Machine-learning estimates, not calculations

cubic LuRh2(100)/tetragonal Cr5B3(001) by ML-estimated r2SCAN+rVV10 -> work of separation per unit area 4.66 J/m²
R-3m TlSbTe2(0001) on Fm-3m PbTe(111) by ML-estimated r2SCAN+rVV10 -> work of separation per unit area 0.73 J/m²